Output of a DFT surrogate for known or invented materials

TiMnCo2Ir2In2 in P-4m2 by ML-r2SCAN meta-GGA → absorptive part of the interband relative permittivity at 1.5 eV 21.3
LaHf6Sc7Bi2 in I4mm by ML-r2SCAN meta-GGA → absorptive part of the interband relative permittivity at 1.5 eV 24.1
SeTe3 in Pmm2 by ML-r2SCAN+rVV10 → absorptive part of the interband relative permittivity at 1.5 eV 18.0
LaMgPdP2 in Cmmm by ML-r2SCAN meta-GGA → absorptive part of the interband relative permittivity at 1.5 eV 9.6
Au3GaSn in P21/m by ML-r2SCAN meta-GGA → absorptive part of the interband relative permittivity at 1.5 eV 30.5
Zn4AgMn3 in P4/mmm by ML-r2SCAN meta-GGA → absorptive part of the interband relative permittivity at 1.5 eV 24.7
Zr3Ti23Be10Si6N9 in C2/m by ML-r2SCAN meta-GGA → absorptive part of the interband relative permittivity at 1.5 eV 24.5
ZnIn2Ga8 in P4/mmm by ML-r2SCAN meta-GGA → absorptive part of the interband relative permittivity at 1.5 eV 46.8
V4AuSrSi2 in P-6m2 by ML-r2SCAN meta-GGA → absorptive part of the interband relative permittivity at 1.5 eV 21.1
ZrIrAl in P21/m by ML-r2SCAN meta-GGA → absorptive part of the interband relative permittivity at 1.5 eV 22.6
ScAl4 in I4/mmm by ML-r2SCAN meta-GGA → absorptive part of the interband relative permittivity at 1.5 eV 37.8
Ba2PdGe in Fm-3m by ML-r2SCAN meta-GGA → absorptive part of the interband relative permittivity at 1.5 eV 14.2
NiIn3As in C2/m by ML-r2SCAN meta-GGA → absorptive part of the interband relative permittivity at 1.5 eV 33.5
Pd2Zn6Al in C2/m by ML-r2SCAN meta-GGA → absorptive part of the interband relative permittivity at 1.5 eV 22.3
Pt3AuIn6 in P4/mmm by ML-r2SCAN meta-GGA → absorptive part of the interband relative permittivity at 1.5 eV 13.5
Eu2Te5 in Cmcm by ML-r2SCAN meta-GGA → absorptive part of the interband relative permittivity at 1.5 eV 4.71
Cr11Ru4 in P42/mnm by ML-r2SCAN meta-GGA → absorptive part of the interband relative permittivity at 1.5 eV 42.1
Ti2AlCd in I4/mmm by ML-r2SCAN meta-GGA → absorptive part of the interband relative permittivity at 1.5 eV 22.3
La2Cd5Sn3Pd2 in I41/acd by ML-r2SCAN meta-GGA → absorptive part of the interband relative permittivity at 1.5 eV 27.9
Zr2Cu3Si in Pmm2 by ML-r2SCAN meta-GGA → absorptive part of the interband relative permittivity at 1.5 eV 23.8
FeSn2IrPd2RuPt in P21/m by ML-r2SCAN meta-GGA → absorptive part of the interband relative permittivity at 1.5 eV 32.2
Ta4NiIr in P6/mmm by ML-r2SCAN meta-GGA → absorptive part of the interband relative permittivity at 1.5 eV 35.2
Tb3As3Si8 in Immm by ML-r2SCAN meta-GGA → absorptive part of the interband relative permittivity at 1.5 eV 28.4
LaNbMnFe in F-43m by ML-r2SCAN meta-GGA → absorptive part of the interband relative permittivity at 1.5 eV 28.9
TiZnNi2Bi4Pd2 in I-42m by ML-r2SCAN meta-GGA → absorptive part of the interband relative permittivity at 1.5 eV 31.8
Zr2MgSn2 in P4/mbm by ML-r2SCAN meta-GGA → absorptive part of the interband relative permittivity at 1.5 eV 22.1
U20Si16C3 in P6/mmm by ML-r2SCAN meta-GGA → absorptive part of the interband relative permittivity at 1.5 eV 29.0
MgAl3Cu8RuAu6 in P4/nmm by ML-r2SCAN meta-GGA → absorptive part of the interband relative permittivity at 1.5 eV 21.1
Fe2PdS4 in R-3m by ML-r2SCAN+rVV10 → absorptive part of the interband relative permittivity at 1.5 eV 17.9
Nd2Rh4Sn3Ge in P-4m2 by ML-r2SCAN meta-GGA → absorptive part of the interband relative permittivity at 1.5 eV 18.5
WP (tungsten phosphide) in P-6m2 by ML-r2SCAN meta-GGA → absorptive part of the interband relative permittivity at 1.5 eV 11.6
Y4Sc5InCoPd5 in P-1 by ML-r2SCAN meta-GGA → absorptive part of the interband relative permittivity at 1.5 eV 21.5